Approximate values from a learned model (not first-principles results):

ML-r2SCAN+rVV10 gives orthorhombic Cr3BiSn (space group Pnma) a plasma frequency of 2.1 eV.